Estimates for ideal, clean interfaces

Q: What does estimated r2SCAN+rVV10 give for a film of orthorhombic Hf3AlN(001) on pyrite-type CuS2(110)?
A: The work of interfacial separation is 4.35 J/m².

Task: estimate the estimated r2SCAN+rVV10 result for a film of bcc W(110) on orthorhombic GeAsSe(001) (remark: this method failed a lab check: work of separation).
Answer: work of interfacial separation 1.77 J/m²

Q: What does estimated r2SCAN+rVV10 give for a film of cubic SrTl(110) on cubic SrHg(110)?
A: The work of interfacial separation is 1.4 J/m².

Q: What does estimated r2SCAN+rVV10 give for a film of hexagonal La(0001) on cubic GaN(100) (remark: this method failed a lab check: work of separation)?
A: The work of interfacial separation is 3.86 J/m².